# Machine-learning estimates for known or invented materials

Q: What does ML-r²SCAN+rVV10 with HSE06 band edges give for AgScSe2(10-10) with an Ag2ZnSnS4(001) overlayer?
A: The valence band discontinuity ΔEv (positive if higher in the film) is 0.04 eV.

Q: What does ML-r²SCAN+rVV10 with HSE06 band edges give for I4/mmm CsAuCl3(100) on Pnma LaBO3(101)?
A: The valence band discontinuity ΔEv (positive if higher in the film) is 0.65 eV.

Task: estimate the ML-r²SCAN+rVV10 with HSE06 band edges result for CsGeI3(11-20) with a SrF2(111) overlayer.
Answer: valence band discontinuity ΔEv (positive if higher in the film) -4.21 eV

Task: estimate the ML-r²SCAN+rVV10 with HSE06 band edges result for hexagonal MoTe2(0001) with a Bi2Te2Se(0001) overlayer.
Answer: valence band discontinuity ΔEv (positive if higher in the film) -0.19 eV

Q: What does ML-r²SCAN+rVV10 with HSE06 band edges give for CdGeAs2(101) with a Ba3MgNb2O9(10-12) overlayer?
A: The valence band discontinuity ΔEv (positive if higher in the film) is -3.01 eV.

Q: What does ML-r²SCAN+rVV10 with HSE06 band edges give for GaGeTe(0001) with a cubic ZnS(111)B overlayer, coincidence cell 2?
A: The valence band discontinuity ΔEv (positive if higher in the film) is -0.64 eV.

Task: estimate the ML-r²SCAN+rVV10 with HSE06 band edges result for BaZnO2(0001) with a CdO(100) overlayer.
Answer: valence band discontinuity ΔEv (positive if higher in the film) -0.10 eV

Q: What does ML-r²SCAN+rVV10 with HSE06 band edges give for MgAl2O4(110) with a B6O(01-12) overlayer?
A: The valence band discontinuity ΔEv (positive if higher in the film) is 3.03 eV.

Task: estimate the ML-r²SCAN+rVV10 with HSE06 band edges result for ZnF2(100) with a RbYS2(0001) overlayer, coincidence cell 2.
Answer: valence band discontinuity ΔEv (positive if higher in the film) 5.54 eV

Q: What does ML-r²SCAN+rVV10 with HSE06 band edges give for Fd-3m Ge(110) on I-42d CuInS2(110)?
A: The valence band discontinuity ΔEv (positive if higher in the film) is 1.06 eV.

Q: What does ML-r²SCAN+rVV10 with HSE06 band edges give for Amm2 BaTiO3(010) on P3221 SiO2(01-11)?
A: The valence band discontinuity ΔEv (positive if higher in the film) is 1.34 eV.

Task: estimate the ML-r²SCAN+rVV10 with HSE06 band edges result for AlInAs2(112) [zincblende (110)] with a Si(110) overlayer.
Answer: valence band discontinuity ΔEv (positive if higher in the film) 0.19 eV

Task: estimate the ML-r²SCAN+rVV10 with HSE06 band edges result for Fm-3m SrF2(110) on Pbam PbZrO3(100), fit 3.
Answer: valence band discontinuity ΔEv (positive if higher in the film) -3.79 eV

Task: estimate the ML-r²SCAN+rVV10 with HSE06 band edges result for Mg2Sn(111) with a SrO(100) overlayer.
Answer: valence band discontinuity ΔEv (positive if higher in the film) -3.91 eV

Q: What does ML-r²SCAN+rVV10 with HSE06 band edges give for rhombohedral GeTe(11-20) with a BaO(100) overlayer?
A: The valence band discontinuity ΔEv (positive if higher in the film) is -1.26 eV.

Q: What does ML-r²SCAN+rVV10 with HSE06 band edges give for Pa-3 RuSe2(100) on F-43m ZnTe(100)?
A: The valence band discontinuity ΔEv (positive if higher in the film) is -0.46 eV.